Estimated by a model fitted to DFT

TaN(10-10) (P-6m2)/rhombohedral Ba2NF(0001) interface by ML-r²SCAN+rVV10 (remark: this method failed a lab check: work of separation) => ideal work of separation (W_sep) 0.98 J m⁻²
I41/amd ZrSiO4(110) on R-3m SrZrN2(10-14) by ML-r²SCAN+rVV10 => ideal work of separation (W_sep) 0.98 J m⁻²
Fm-3m Cu(100) on Pnma Cr3C2(101) by ML-r²SCAN+rVV10 => ideal work of separation (W_sep) 3.39 J m⁻²
hexagonal YCo5(10-10)/hexagonal TiB2(10-11) interface by ML-r²SCAN+rVV10 => ideal work of separation (W_sep) 4.17 J m⁻²
cubic LiTl(110)/orthorhombic Sc2Te3(001) interface by ML-r²SCAN+rVV10 (remark: this method failed a lab check: work of separation) => ideal work of separation (W_sep) 0.82 J m⁻²
hexagonal NbB2(10-11)/orthorhombic ScAlO3(001) interface by ML-r²SCAN+rVV10 (remark: this method failed a lab check: work of separation) => ideal work of separation (W_sep) 1.45 J m⁻²
cubic Bi2Ir2O7(100)/tetragonal Nb5Te4(110) interface by ML-r²SCAN+rVV10 => ideal work of separation (W_sep) 1.23 J m⁻²
cubic FeCo(110)/cubic Li3NbO4(110) interface by ML-r²SCAN+rVV10 (remark: this method failed a lab check: work of separation) => ideal work of separation (W_sep) 1.12 J m⁻²
TiSi2(001) (Cmcm)/cubic Rh2P(100) interface by ML-r²SCAN+rVV10 => ideal work of separation (W_sep) 4.79 J m⁻²
trigonal CaSb2O6(10-11)/orthorhombic KCuO2(010) interface by ML-r²SCAN+rVV10 => ideal work of separation (W_sep) 0.33 J m⁻²
cubic PbF2(111)/tetragonal KAlF4(001) interface by ML-r²SCAN+rVV10 => ideal work of separation (W_sep) 0.19 J m⁻²
tetragonal NbGa3(001)/cubic RbI(110) interface by ML-r²SCAN+rVV10 (remark: this method failed a lab check: work of separation) => ideal work of separation (W_sep) 0.42 J m⁻²
cubic MgAg(111)/rhombohedral Ba3Nb2O8(0001) interface by ML-r²SCAN+rVV10 (remark: this method failed a lab check: work of separation) => ideal work of separation (W_sep) 0.39 J m⁻²
cubic LaH2(111)/orthorhombic Ru5Si3(010) interface by ML-r²SCAN+rVV10 => ideal work of separation (W_sep) 2.6 J m⁻²
cubic Ir(100)/tetragonal CoPt(101) interface by ML-r²SCAN+rVV10 => ideal work of separation (W_sep) 4.83 J m⁻²
Ia-3 Dy2O3(110) on R-3m CaCN2(01-12) by ML-r²SCAN+rVV10 => ideal work of separation (W_sep) 1.24 J m⁻²
hexagonal MoP(10-11)/orthorhombic ScGe(111) interface by ML-r²SCAN+rVV10 => ideal work of separation (W_sep) 3.04 J m⁻²
orthorhombic CoB(001)/rhombohedral Ba3Nb2O8(01-12) interface by ML-r²SCAN+rVV10 (remark: this method failed a lab check: work of separation) => ideal work of separation (W_sep) 0.97 J m⁻²
I4/mmm Sr4As2O(001) on Fm-3m Rb2Se(110) by ML-r²SCAN+rVV10 => ideal work of separation (W_sep) 0.48 J m⁻²
orthorhombic IrGe(001)/cubic RuAl(110) interface by ML-r²SCAN+rVV10 => ideal work of separation (W_sep) 3.34 J m⁻²
Fm-3m Ag(110) on Pm-3m YPt3(111) by ML-r²SCAN+rVV10 => ideal work of separation (W_sep) 2.38 J m⁻²
cubic La(110)/cubic CdTe(110) interface by ML-r²SCAN+rVV10 (remark: this method failed a lab check: work of separation) => ideal work of separation (W_sep) 2 J m⁻²
tetragonal Hf5Te4(110)/tetragonal GeO2(100) interface by ML-r²SCAN+rVV10 (remark: this method failed a lab check: work of separation) => ideal work of separation (W_sep) 1.18 J m⁻²
Cmcm YGe3(010) on P-3m1 Ta2C(01-11) by ML-r²SCAN+rVV10 => ideal work of separation (W_sep) 3.17 J m⁻²